The following values are all machine-learning estimates of the named functional's results, rather than calculations or measurements. Some random noise has been added.

Going by ML-estimated HSE, the incremental interstitial binding energy for one iron atom in an interstitial position added to a cluster of one Sb substituted next to a vacancy in diamond-cubic germanium (remark: all defects neutral) should be 3.4 eV.
If you need the neutral-interstitial binding energy for a complex of one vacancy and one P on adjoining lattice sites in diamond cubic Si (Fd-3m) with one carbon atom in an interstitial position attached, ML-estimated HSE gives 4.63 eV.
This section concerns the yttrium-selenium pair (YGe–SeGe) in Ge, whose binding energy (positive if they attract) (between neutral defects) in ML-estimated HSE is about 2.47 eV.
The complex binding energy (neutral pair from neutral constituents, energy cost of separating the pair) for a defect pair of silicon-site carbon and silicon-site calcium in zinc-blende SiGe (F-43m, cubic, long-range-ordered alloy), according to ML-estimated HSE, is about 0.3 eV.
According to ML-estimated HSE, the pair binding energy (positive means attraction) for neutral defects for the C$_{Si}$–Sn$_{Si}$ center in silicon-I equals about 0.5 eV.
Going by ML-estimated HSE, the binding energy (positive if they attract) (between neutral defects) for the chromium–molybdenum complex (Cr_Ge–Mo_Ge) in Ge should be 1.8 eV.
With the ML-estimated HSE functional, the binding energy (positive if they attract) (between neutral defects) for a defect pair of H at an interstitial site and Al at an interstitial site (Hᵢ–Alᵢ) in zinc-blende SiGe (F4̄3m, an ordered alloy) works out to about 1.76 eV.
Modelling Ba on Si's site next to Cr on Si's site in zinc-blende SiGe (F-43m, an ordered alloy) with ML-estimated HSE, one finds that the association energy (neutral defects, > 0 is attractive) is about 0.79 eV.
The ML-estimated HSE interstitial trapping energy for a complex of one vacancy and two Be on adjoining lattice sites in germanium with interstitial vanadium attached (remark: all defects neutral) is about 2.2 eV.
With ML-estimated HSE, the total cluster binding energy for a vacancy whose nearest neighbours include two Sb and two Mg in α-Ge (remark: all defects neutral) is 6.2 eV.
We consider the scandium interstitial held at a vacancy with one Mg on neighbouring lattice sites in elemental silicon (Si), for which the ML-estimated HSE attachment energy (one extra neutral interstitial joining a neutral cluster, positive if bound) is 3.3 eV.
Note that the ML-estimated HSE total binding energy (energy released on assembling the neutral cluster from isolated neutral defects) for a single Ga3SiV defect in germanium is about 1.6 eV.
With exchange and correlation described by ML-estimated HSE, the pair binding energy for neutral defects (positive if bound) for an interstitial vanadium atom complexed with a substitutional W dopant in α-Ge is about 2.4 eV.
In this work, the total neutral-cluster binding energy for the vacancy-centred Te2SnV cluster in diamond-cubic germanium (Fd-3m, no. 227) at the ML-estimated HSE level is 5.05 eV.
Note on interstitial sodium added to a vacancy with four Al on neighbouring lattice sites in diamond-cubic Ge (Fd-3m): interstitial trapping energy (energy before capture minus energy after, neutral charge states throughout) with ML-estimated HSE is about 0.66 eV.
The incremental interstitial binding energy for a complex of one vacancy and three Sn on adjoining lattice sites in Ge with an extra nickel atom between lattice sites attached (remark: all defects neutral), according to ML-estimated HSE, is 2.4 eV.
According to ML-estimated HSE, the binding energy E_b (neutral defects, energy cost of separating the pair) for H replacing Ge paired with Mg replacing Ge (HGe–MgGe) in zinc-blende GeSi (ordered alloy structure) equals 1.9 eV.
Property: overall cluster binding energy (all species neutral, positive when more stable than the fully separated parts); system: the Al2AsV complex in Ge; ML-estimated HSE value: 2.81 eV.
